Calculated results with some random noise added

{"formula": "monoclinic HfO2", "case": "Y occupying one Hf site and S at a site normally held by O side by side", "xc": "approximate HSE06", "remark": "a level of S_O–Y_Hf may be missing", "pair binding energy at total charge +1 [eV]": 0.59}